# Predictions of a model fitted to DFT for possibly hypothetical materials (not simulated directly)

[an ML model of a dielectric-dependent hybrid + spin-orbit coupling] CaSn0.75Ge0.25O3/NaSbO3 on SrTiO3(001) (remark: this method failed a lab check): CBO (NaSbO3 − CaSn0.75Ge0.25O3) = -1.80 eV
[ML-r2SCAN] (001) MnCr16Si surface [Pmma]: work function Φ = 4.75 eV
[ML-r2SCAN] Pt3TiHf2 [I4/mmm]: estimated bandgap = 0.00 eV
[ML-r2SCAN+rVV10 with HSE06 band edges] hexagonal Ru (0001) on orthorhombic SrCaGe (001) (remark: this method failed a lab check): n-type Schottky barrier height = 0.47 eV
[ML-r2SCAN+rVV10] Ti2SbTe2 (2L) (remark: this method failed a lab check): separation work = 0.382 J/m2
[ML-r2SCAN+rVV10 with HSE06 band edges] cubic Ge (100) covered by cubic BeSe (110), coincidence cell 4: VBO (BeSe − Ge) = -1.87 eV
[ML-r2SCAN] Nd7CO10 [P-1], pair of O_C and C_O antisite defects, charge: 0: defect formation energy E_form of a closely spaced antisite pair = 3.30 eV
[ML-HSE06] BaB2Se4 [Cccm], Ge_Ba defect (remark: further charges may be stable): acceptor ionization energy (0/-) = 2.08 eV
[ML-HSE06 + spin-orbit coupling] GaAs1−xPx (x = 0.6875)/AlAs1−xSbx (x = 0.1875) heterostructure grown on GaAs(001) (remark: this method failed a lab check): CBO (AlAs0.8125Sb0.1875 − GaAs0.3125P0.6875) = -0.15 eV
[ML-r2SCAN] a-Sb29Te27Se44 (remark: a learned potential made the glass): zero-frequency dielectric constant = 33.6
[an ML model of a learned potential] a-Te0.85Y0.08Al0.07O0.963N0.642: mass density = 4.69 g/cm^3
[ML-r2SCAN] Pd, dilute solid solution of germanium: impurity solution energy relative to its pure element = -1.45 eV
[ML-HSE06] Sr3CrSnO7 [I4mm]: clamped-ion dielectric permittivity ε(∞) = 4.37
[ML-r2SCAN+rVV10] (0001) Ni3Mg2Si Laves phase surface: work function Φ = 3.64 eV
[ML-r2SCAN] MoBa2O4 [P1]: estimated bandgap = 0.21 eV
[ML-r2SCAN] Os2SrO6 [Cm], pair of Os_Sr and Sr_Os antisite defects, charge: 0: defect formation energy E_form of a closely spaced antisite pair = 5.73 eV
[ML-r2SCAN] stack with a mixed oxide of gallium (50%) and lanthanum (50%) between amorphous SiO2 and amorphous HfO2 at a coverage of 3.6×10¹⁴ cations/cm² (remark: a learned potential made the glass; this method failed a lab check; the HfO2 is largely crystalline): ΔVT = -0.357 V
[ML-r2SCAN] (10-11) Bi2PdLi surface [P-3m1]: specific surface energy = 0.50 J/m2
[ML-r2SCAN+rVV10 with HSE06 band edges] ZnAl2O4 (001) with a RuAl (110) overlayer: n-type Schottky barrier height = 2.51 eV
[ML-HSE06] BiLu3Y3P3S2 [Pm]: estimated bandgap = 0.00 eV
[an ML model of a dielectric-dependent hybrid + spin-orbit coupling] BiInO3/Sr0.5Pb0.5ZrO3 on Ba0.5Ca0.5Hf0.5Ti0.5O3(001) (remark: this method failed a lab check): VBO (BiInO3 − Sr0.5Pb0.5ZrO3) = -0.13 eV
[ML-r2SCAN] Fe72Zn22La6 metallic glass (remark: a learned potential made the glass): mass density = 7.41 g/cm^3
[ML-r2SCAN] a-SiO2/a-HfO2 interface with Al–Gd oxide interlayer (cation ratio 75:25) (remark: a learned potential made the glass; this method failed a lab check; the HfO2 is largely crystalline): ΔVT = -0.046 V
[ML-r2SCAN] Sr4Bi2O [P21/m]: bulk elastic modulus = 31.4 GPa